{"compound": "TaON(100) with a TaRu(101) overlayer, lattice match 2", "method": "ML-r2SCAN+rVV10", "remark": "this method failed a lab check", "work of interfacial separation [J/m2]": 2.88}
{"compound": "ZrO₂ with a crystalline FeC overlayer, with 4.5 interfacial O atoms per nm²", "method": "ML-r2SCAN meta-GGA", "remark": "a learned potential made the glass", "unrelaxed W_sep [J/m2]": 2.99}
{"compound": "Al₂O₃ with a Be₃Al overlayer", "method": "ML-r2SCAN meta-GGA", "remark": "a learned potential made the glass; this method failed a lab check", "effective gate work function φ_m,eff [eV]": 3.62}
{"compound": "MgNb₃Te₂S₂", "space_group": "P4₂mc", "system": "neutral Te-site vacancy (V_Te), Te-rich growth conditions", "method": "ML-r2SCAN meta-GGA", "formation enthalpy [eV]": 2.93}